Estimated by a model fitted to DFT

| compound | functional | remark | work of separation [J/m²] |
|---|---|---|---|
| RuSi(100) on top of CoF$_2$(100) | ML-predicted r2SCAN+rVV10 | - | 0.85 |
| Cmcm Nb2B3(010) on P-3m1 Ta2C(0001) | ML-predicted r2SCAN+rVV10 | - | 4.73 |
| MnBi(10$\bar{1}$0) on top of RbGeI$_3$(110) | ML-predicted r2SCAN+rVV10 | this method failed a lab check: work of separation | 0.47 |
| Nb$_3$Sn(111) on top of PrH$_2$(111) | ML-predicted r2SCAN+rVV10 | - | 2.16 |